Surrogate-model predictions

With ML-r²SCAN+rVV10, we obtain for LaVO4(001) with a LaGa2(0001) overlayer (remark: this method failed a lab check: work of separation) a separation work of 1.83 J m⁻².
With ML-r²SCAN+rVV10, we obtain for K2SO4(001) with a BaMg2As2(10-11) overlayer a separation work of 0.43 J m⁻².
Calculations on Ac(111) with an AuSn4(110) overlayer with ML-r²SCAN+rVV10 yield a separation work of 1.99 J m⁻².
With ML-r²SCAN+rVV10, we obtain for SrAgP(10-12) with a CaAgAs(10-10) overlayer a separation work of 1.36 J m⁻².
Calculations on LiO(11-20) with a ZrB12(110) overlayer with ML-r²SCAN+rVV10 (remark: this method failed a lab check: work of separation) yield a separation work of 4.29 J m⁻².
With ML-r²SCAN+rVV10, we obtain for CaI2(0001) with a LuS(100) overlayer (remark: this method failed a lab check: work of separation) a separation work of 0.36 J m⁻².
Calculations on RuAl(110) with a Nb3Si2(100) overlayer with ML-r²SCAN+rVV10 yield a separation work of 4.17 J m⁻².
Calculations on Mo(110) on HfSi2(111) (C49 structure) with ML-r²SCAN+rVV10 (remark: this method has passed no lab check, and failed one on pairs that react) yield an ideal work of separation (W_sep) of 4.26 J m⁻².
With ML-r²SCAN+rVV10, we obtain for TaRuSb(110) with a BaCu2Se2(001) overlayer a separation work of 2.29 J m⁻².
With ML-r²SCAN+rVV10, we obtain for I4/mmm NbPd3(001) on P-3m1 AgScSe2(10-14) (remark: this method failed a lab check: work of separation) a separation work of 2.06 J m⁻².
With ML-r²SCAN+rVV10, we obtain for Ti2N(111) with a Th(100) overlayer a separation work of 2.77 J m⁻².
Calculations on Th2N2Te(101) with a V3B4(110) overlayer with ML-r²SCAN+rVV10 (remark: this method failed a lab check: work of separation) yield a separation work of 2.52 J m⁻².
Calculations on Zr3O(0001) with a LaPt2(111) overlayer with ML-r²SCAN+rVV10 yield a separation work of 3.37 J m⁻².
With ML-r²SCAN+rVV10, we obtain for rhombohedral Al2O3(01-12) with a W5Si3(100) overlayer (remark: this method failed a lab check: work of separation) a separation work of 1.64 J m⁻².
With ML-r²SCAN+rVV10, we obtain for SiO2(101) (P4_12_12) with an As(0001) overlayer (remark: this method failed a lab check: work of separation) a separation work of 1.23 J m⁻².
With ML-r²SCAN+rVV10, we obtain for KHgF3(110) with a CdTe(110) overlayer a separation work of 0.83 J m⁻².